Estimates, from a fitted model

Columns: ML-estimated band gap [electron volts]; ML-estimated volume per atom [Å³]; ML-estimated highest optical phonon frequency [cm⁻¹]; ML-estimated Debye temperature θ_D [kelvins]
Na6Al2ZnPt3S10 is 2.01, 20.2, 449, 262
RbZn2AlBr2O3 is 5.74, 22.7, 893, 229
Ag2Mo1.6W0.4O7 is 2.82, 13.44, 937, 221
FePtSe3 [R-3] is 0.49, 19.50, 252, 218
InSb2Se3.2S0.8Br is 1.51, 26.9, 278, 175
SmTiIO3 is 2.35, 17.91, 767, 293
Ba0.3Sr0.7ClI is 5.48, 33.1, 195, 174
Ca2FeWO6 [P21/c, no. 14] is 1.33, 11.74, 801, 449
K2.92Cs0.08Sb is 1.09, 42.2, 137, 172
Ga6P is 0.94, 20.3, 328, 288
RbZnBO3 is 4.37, 14.73, 1250, 311
HgK2SnTe4 is 1.11, 33.8, 195, 133
EuZnLa2O5 is 2.78, 14.41, 597, 358
Be0.53Zn0.47O [P63mc, no. 186] is 5.39, 9.06, 815, 668
AgIn0.78Sn0.22O2 is 2.70, 14.42, 664, 293
K2Na3Sb3S7 is 2.17, 26.7, 340, 207
La0.5Sb1.5Te3 [R-3m, no. 166] is 0.39, 32.7, 165, 171
RbCd0.96Ca0.04CO3F [P-6m2] is 5.09, 14.99, 1453, 302
Pd0.04Cu0.96O [Fm-3m, no. 225] is 1.36, 10.35, 558, 339
Rb0.1Cs0.9GdZnSe3 is 2.90, 30.2, 235, 174
Cs3Cr1.92Pb0.08Br9 is 2.14, 33.2, 259, 128
SnBiC48F40 is 2.61, 13.20, 1855, 207
Zn1.19Mn1.81O4 is 2.00, 10.69, 666, 511
HoSr2TaO6 [Fm-3m] is 4.65, 14.13, 835, 428